Rough figures, taken from calculations and perturbed at random

crystal & symmetry & system & theory & remark & result \\
\hline
germanium & - & P occupying one Ge site with substitutional Sb on the Ge site as its nearest neighbour & approximate HSE06 & - & energy gain upon P_Ge(+1) + Sb_Ge(+1) + 2 e⁻ → P_Ge–Sb_Ge(0) 0.3 eV \\
α-Al2O3 & - & C_O substitutional defect next to the N-on-O substitution & approximate HSE06 & - & pair binding energy at total charge +1 2.45 eV \\
wurtzite GaN & - & cadmium replacing a gallium atom next to zinc substituting for gallium & approximate HSE06 & - & binding energy evaluated at the valence band's top 0.34 eV \\
HfZrO4 & Pc & nearest-neighbour configuration of W at a site normally held by Hf and Y at a site normally held by Zr, an ordered alloy & approximate HSE06 & some electrons of W_Hf–Y_Zr(-7) may be the host's own; W_Hf–Y_Zr(-7) may not be converged; some electrons of W_Hf(-6) may be the host's own; W_Hf(-6) may not be converged; the host may rearrange around W_Hf(-6) & binding energy (positive if they attract) (W_Hf(-6) + Y_Zr(-1) → W_Hf–Y_Zr(-7)) -0.53 eV \\
beta-Ga2O3 & - & Cl_O-Ti_Ga pair & approximate HSE06 & - & binding energy of the +2 complex -0.47 eV \\
zinc-blende GaAs & - & complex of a N atom occupying an As site and Te substituting for As & approximate HSE06 & - & binding energy evaluated at the conduction band's bottom 0.18 eV \\
bixbyite In2O3 & Ia-3 & 1NN complex of the Al_In substitutional defect with a single W atom replacing In & approximate HSE06 & - & binding energy (Fermi level at the host's own trapped hole's level) 0.24 eV \\
monoclinic HfO2 & P21/c & Ti on Hf's site next to interstitial H & approximate HSE06 & - & neutral binding energy 2.68 eV \\